Machine-learning estimates, not calculations

[ML-predicted r2SCAN+rVV10] tetragonal Hf2Si (211)/fcc Th (111): ideal work of separation (W_sep) = 2.75 J/m²
[ML-predicted r2SCAN+rVV10] I41/amd HfSiO4(100) on R-3m NaLuS2(0001): ideal work of separation (W_sep) = 0.41 J/m²
[ML-predicted r2SCAN+rVV10] Pnma SrCaSn(001) on Pnma CsPbBr3(010): ideal work of separation (W_sep) = 1.1 J/m²
[ML-predicted r2SCAN+rVV10] orthorhombic Pd3Te2 (110)/tetragonal NaMgAs (101) (remark: this method failed a lab check: work of separation): ideal work of separation (W_sep) = 0.99 J/m²
[ML-predicted r2SCAN+rVV10] Pnma Co2Si(100) on Cmc21 Si2N2O(110) (remark: this method failed a lab check: work of separation): ideal work of separation (W_sep) = 2.66 J/m²
[ML-predicted r2SCAN+rVV10] CuPd (110) coating on N-terminated Ti3AlN (111) (remark: this method has passed no lab check, and failed one on pairs that react): separation work = 3.13 J/m²
[ML-predicted r2SCAN+rVV10] tetragonal Cu2ZnGeSe4 (001)/tetragonal CaHI (001): ideal work of separation (W_sep) = 0.33 J/m²
[ML-predicted r2SCAN+rVV10] rhombohedral Ba3As2O8 (01-12)/orthorhombic LaGaO3 (001): ideal work of separation (W_sep) = 1.1 J/m²